Surrogate-model predictions

When Fm-3m NiO(100) on R-3m CuGaO2(01-12) is calculated with surrogate r2SCAN+rVV10, the work per unit area to separate the interface into two free surfaces is 1.8 J/m2.
We ran surrogate r2SCAN+rVV10 on a Co(10-10) [P6_3/mmc]/Rh2P(111) [Fm-3m] junction and found that its work per unit area to separate the interface into two free surfaces is 2.8 J/m2.
We ran surrogate r2SCAN+rVV10 on a CrB4(101) [Pnnm]/Ac(100) [Fm-3m] junction and found that its work per unit area to separate the interface into two free surfaces is 2.9 J/m2.
We ran surrogate r2SCAN+rVV10 on P6/mmm ScB2(11-20) on I-42m Ag2ZnSnS4(103) (remark: this method failed a lab check: work of separation) and found that its work per unit area to separate the interface into two free surfaces is 2.4 J/m2.
We ran surrogate r2SCAN+rVV10 on an In(001) [I4/mmm]/ScAlN2(010) [Pmc2_1] [wurtzite (10-10)] junction (remark: this method failed a lab check: work of separation) and found that its work per unit area to separate the interface into two free surfaces is 1.4 J/m2.
We ran surrogate r2SCAN+rVV10 on P63/mmc V2GaC(0001) on R-3m Sr2NBr(10-14) (remark: this method failed a lab check: work of separation) and found that its work per unit area to separate the interface into two free surfaces is 1.1 J/m2.
When a Ba2ZnO3(001) [C2/c]/MgGeAs2(100) [I-42d] junction is calculated with surrogate r2SCAN+rVV10, the work per unit area to separate the interface into two free surfaces is 1.4 J/m2.
When a V3Ge(110) [Pm-3n]/Rh(111) [Fm-3m] junction is calculated with surrogate r2SCAN+rVV10, the work per unit area to separate the interface into two free surfaces is 5.8 J/m2.